Surrogate-model predictions

| Crystal | Symmetry | Case | Theory | Result |
|---|---|---|---|---|
| wurtzite aluminium nitride | P63mc | Co–O complex (Co(i)–O(N)) | ML-predicted HSE06 | binding energy (positive if they attract) (Fermi level at mid-gap) -0.69 eV |
| diamond cubic Si | Fd-3m | Lu on Si's site next to Mg on Si's site | ML-predicted HSE06 | binding energy (positive if they attract) (between neutral defects) 1.9 eV |
| corundum (aluminium oxide) | - | O–Nb complex (O(i)–Nb(Al)) | ML-HSE06 | binding energy (positive if they attract) (Nb_Al(+1) + O_i(-1) → Nb_Al–O_i(0)) 3.17 eV |
| orthorhombic hafnium dioxide | Pca21 | vacancy–Lu complex (V(Hf)–Lu(Hf)) | ML-HSE06 | binding energy (positive if they attract) (Lu_Hf(-1) + v_Hf(-2) → Lu_Hf–v_Hf(-3)) -0.08 eV |
| β-Ga2O3 | C2/m | Mo on Ga's site next to interstitial K | ML-predicted HSE06 | binding energy (positive if they attract) (Mo_Ga(0) + K_i(+1) → Mo_Ga–K_i(+1)) 0.11 eV |
| wurtzite gallium mononitride | - | Na–Sn complex (Na(i)–Sn(Ga)) | ML-predicted HSE06 | binding energy (positive if they attract) (Sn_Ga(+1) + Na_i(+1) → Sn_Ga–Na_i(+2)) -0.45 eV |
| monoclinic ordered Hf0.5Zr0.5O2 | Pc | Sr–As complex (Sr(Hf)–As(Zr)), ordered alloy | ML-HSE06 | binding energy (positive if they attract) (As_Zr(+1) + Sr_Hf(0) → As_Zr–Sr_Hf(+1)) 0.9 eV |
| germanium-I | - | Te–Te complex (Te(Ge)–Te(Ge)) | ML-HSE06 | binding energy (positive if they attract) (between neutral defects) -0.13 eV |
| bixbyite indium sesquioxide | - | Zr–Ca complex (Zr(In)–Ca(In)) | surrogate HSE06 | binding energy (positive if they attract) (Ca_In(0) + Zr_In(+1) → Ca_In–Zr_In(+1)) 0.25 eV |
| 4H-SiC | P63mc | Pd on Si's site next to interstitial N | surrogate HSE06 | binding energy (positive if they attract) (between neutral defects) 1.52 eV |
| zincblende gallium monoarsenide | - | Zr–Mg complex (Zr(Ga)–Mg(Ga)) | ML-estimated HSE06 | binding energy (positive if they attract) (between neutral defects) 1.65 eV |
| α-quartz SiO2 | P3221 | B on Si's site next to Sc on Si's site | ML-HSE06 | binding energy (positive if they attract) (B_Si(-1) + Sc_Si(-1) → B_Si–Sc_Si(-2)) -0.81 eV |
| monoclinic zirconium oxide | - | Si–In complex (Si(Zr)–In(Zr)) | ML-HSE06 | binding energy (positive if they attract) (In_Zr(-1) + Si_Zr(+1) → In_Zr–Si_Zr(0)) 0.6 eV |
| 2H-molybdenum(IV) sulfide | - | Nb–F complex (Nb(Mo)–F(S)) | surrogate HSE06 | binding energy (positive if they attract) (F_S(0) + Nb_Mo(-1) → F_S–Nb_Mo(-1)) 0.27 eV |